At the ML-r2SCAN+rVV10 level, C20H18F8Cl2Al4O2 (#2) shows an effective mass of a hole (m*h) of 7.5 m₀.
According to ML-r2SCAN+rVV10, CuH10C10As2O2I (#5) has an effective mass of a hole (m*h) of 3.7 m₀.